README: all listed values are machine-learned estimates of what the stated method would give and should not be cited as calculations or measurements. Some random noise has been added.

Based on ML-estimated r2SCAN, the relaxed work of separation for Mg(0001) in contact with TiN(001) (rock salt structure) across an interface containing C impurities at 9.2e14 cm⁻² (remark: not checked against measurements) is estimated at 0.1 J m-2.
If ML-estimated HSE06 is used for the complex formed when an interstitial Mn atom joins the dopant-decorated vacancy Sn4V in diamond-cubic Ge (Fd-3m), the resulting attachment energy (one extra neutral interstitial joining a neutral cluster, positive if bound) is 2.1 eV.
In the case of the Be2MgV cluster in diamond cubic silicon (Fd-3m) (remark: all defects neutral), the overall binding energy from ML-estimated HSE06 is 5.52 eV.
Going by ML-estimated HSE06, the binding energy (positive if they attract) (between neutral defects) for a W interstitial adjacent to Bi on the O site (Wᵢ–Bi_O) in ferroelectric orthorhombic hafnium oxide should be 3.5 eV.
Checked the ML-estimated r2SCAN work of adhesion (energy per area to part the interface into relaxed surfaces, leaving the impurity where the energy is lower) for Cr(110) bonded to LiTaO3(10-10) (lithium niobate structure) with 1.2e15 atoms/cm² of H in between (remark: not checked against measurements) and got 0.6 J m-2.
For an interface holding 0.33 ML of F between Ru(0001) and B-terminated NbB2(0001) (aluminium diboride structure) (remark: not checked against measurements), we find the ML-estimated r2SCAN separation energy per unit area (after relaxation, impurity kept on the side that minimizes the energy) to be about 0.9 J m-2.
The value we adopt for the ML-estimated r2SCAN relaxed film-substrate work of separation of Ir(111) on Al-terminated Ti3AlC2(0001) (312 MAX structure) with F at an areal density of 10.5 nm^-2 trapped beneath the film (remark: not checked against measurements) is about 3.0 J m-2.
Within ML-estimated HSE06, the binding energy of the complex for neutral defects (energy released on pairing) for the Na-S pair (Na$_\text{i}$–S$_\text{i}$) in diamond cubic silicon comes to 1.2 eV.
As for a vacancy whose nearest neighbours include one Te and one Be in Si, the total neutral-cluster binding energy with ML-estimated HSE06 comes out at 4.4 eV.
The ML-estimated HSE06 number for the binding energy of the complex for neutral defects (energy cost of separating the pair) of palladium incorporated on the germanium sublattice neighboring oxygen incorporated on the germanium sublattice in zincblende Si0.5Ge0.5 (ordered arrangement of the alloy atoms) is about 1.1 eV.
[ML-estimated HSE06] The attachment energy (one extra neutral interstitial joining a neutral cluster, positive if bound) for interstitial vanadium trapped by a vacancy with one Se on neighbouring lattice sites in Ge is 3.11 eV.
For the complex formed when the Cu interstitial joins the In4V cluster in diamond cubic Si (Fd-3m) (remark: all defects neutral), ML-estimated HSE06 gives the incremental interstitial binding energy as 1.4 eV.
Note that the ML-estimated HSE06 pair binding energy (neutral defects, energy released on pairing) for S on O's site next to Sr on In's site in bixbyite In2O3 (Ia-3) is 0.4 eV.
For the binding energy (positive if they attract) (between neutral defects) of a defect pair of a niobium interstitial and a hydrogen atom occupying an oxygen lattice site in m-HfO2, ML-estimated HSE06 yields 2.0 eV.
Entry for the complex formed by a substitutional Si impurity at the O site and an interstitial Cu atom in monoclinic zirconium oxide (P2₁/c, no. 14): ML-estimated HSE06 pairing energy for neutral pair from neutral constituents (> 0 is attractive) = 2.3 eV.
